Calculated results with some random noise added

approximate DFT-HSE06 predicts that Si$_{i}$-Al$_{Si}$ in diamond cubic silicon [Fd$\bar{3}$m, #227] (remark: Al_Si–Si_i(+1) has rearranged away from the named sites) has a binding energy (positive if they attract) (Al_Si(-1) + Si_i(+2) → Al_Si–Si_i(+1)) of 1.41 eV.
approximate DFT-HSE06 gives v$_{O}$-Si$_{Hf}$ in monoclinic hafnium dioxide a binding energy (positive if they attract) (between neutral defects) of 1.5 eV.
approximate DFT-HSE06 predicts that In$_{i}$ diffusion in zinc blende ZnTe [F$\bar{4}$3m, #216] (+1 charge state) (remark: The lowest form's or the saddle's largest moves, in the smaller cell and then in HSE06, add up to over 0.8 Å, so HSE06's value is less sure) has a migration barrier (in all three dimensions) of 0.9 eV.
approximate DFT-HSE06 gives v$_{Zr}$-Si$_{Hf}$ in ordered Hf$_{0.5}$Zr$_{0.5}$O$_{2}$ [Pc, #7] (an ordered alloy) (remark: Si_Hf–v_Zr(0) can rearrange into a lower defect; the host may rearrange around Si_Hf–v_Zr(0); Si_Hf–v_Zr can rearrange into a lower defect; v_Zr(0) can rearrange into a lower defect; the host may rearrange around v_Zr(0); v_Zr can rearrange into a lower defect) a binding energy (positive if they attract) (Si_Hf(0) + v_Zr(0) → Si_Hf–v_Zr(0)) of 0.75 eV.
approximate DFT-r2SCAN gives Cl$_{i}$ diffusion in monoclinic zirconium oxide [P2$_{1}$/c, #14] (-1 charge state) (remark: The r2SCAN search in 240 sites also met a path whose top is at only about 1.1 eV) a migration barrier (within the (1 0 0) plane) of 2.08 eV.
approximate DFT-HSE06 gives Y$_{Al}$-O$_{N}$ in wurtzite aluminum nitride a binding energy (positive if they attract) (O_N(-1) + Y_Al(0) → O_N–Y_Al(-1)) of 0.96 eV.
approximate DFT-r2SCAN gives Br$_{i}$ diffusion in rock salt magnesia [Fm$\bar{3}$m, #225] (-1 charge state) a migration barrier (in all three dimensions) of 2 eV.
approximate DFT-HSE06 gives C on Si's site next to interstitial K in alpha-quartz SiO2 [P3221] a binding energy (positive if they attract) (C_Si(0) + K_i(0) → C_Si–K_i(0)) of 2.43 eV.
approximate DFT-HSE06 gives La$_{Hf}$-B$_{Si}$ in zircon-type hafnium orthosilicate a binding energy (positive if they attract) (between neutral defects) of 1.61 eV.
approximate DFT-r2SCAN gives Cr$_{i}$ diffusion in diamond-cubic carbon [Fd$\bar{3}$m, #227] (neutral) (remark: At the highest saddle the closed shell isn't the lowest electronic state) a migration barrier (in all three dimensions) of 3.37 eV.
approximate DFT-HSE06 predicts that N$_{i}$-Mn$_{Ga}$ in wurtzite gallium(III) nitride has a binding energy (positive if they attract) (Mn_Ga(0) + N_i(+1) → Mn_Ga–N_i(+1)) of 1.4 eV.
approximate DFT-r2SCAN gives P$_{i}$ diffusion in zinc blende ZnS [F$\bar{4}$3m, #216] (-1 charge state) a migration barrier (in all three dimensions) of 0.83 eV.
approximate DFT-HSE06 predicts that Ge$_{Si}$-B$_{Si}$ in beta-silicon nitride has a binding energy (positive if they attract) (Fermi level at mid-gap) of 0.14 eV.
approximate DFT-HSE06 predicts that In$_{Ga}$-Ga$_{As}$ in zinc blende gallium(III) arsenide has a binding energy (positive if they attract) (between neutral defects) of 0.02 eV.
approximate DFT-r2SCAN predicts that Zn$_{i}$ diffusion in bixbyite indium sesquioxide [Ia$\bar{3}$, #206] (+2 charge state) has a migration barrier (in all three dimensions) of 0.3 eV.
approximate DFT-HSE06 gives F$_{O}$-F$_{O}$ in rhombohedral lanthanum aluminum oxide a binding energy (positive if they attract) (between neutral defects) of 0.08 eV.